formula & space group & case & theory & diffusion energy barrier [eV] \\
\hline
ordered Hg0.125Cd0.875O & F-43m & interstitial cadmium diffusion, ion charge: 2, path: the easiest & ML-r²SCAN+rVV10 on a learned potential's paths & 0.48 \\
HfPb2O4 & Aea2 & hafnium vacancy migration, ion charge: 2, path: the easiest & ML-HSE06 on a learned potential's paths & 2.62 \\
BaSc2S4O12 & P-1 & barium vacancy migration, ion charge: 2, path: the easiest & ML-HSE06 on a learned potential's paths & 1.19 \\
Sr2GeO4 & Fd-3m & strontium vacancy migration, ion charge: 2, path: the easiest & ML-r²SCAN on a learned potential's paths & 0.91 \\
Mo2SiO6 & C2/m & oxygen vacancy migration, ion charge: -2, path: the easiest & ML-r²SCAN+U on a learned potential's paths & 1.21 \\
Zr & Im-3m & Zr migration by the interstitial mechanism, path: the easiest & ML-r²SCAN on a learned potential's paths & 0.11 \\
Zr3La4O12 & P-1 & lanthanum vacancy migration, ion charge: 3, path: the easiest & ML-HSE06 on a learned potential's paths & 2.33 \\
La2GeTe & P63/mmc & interstitial tellurium diffusion, path: the easiest & ML-r²SCAN on a learned potential's paths & 0.67 \\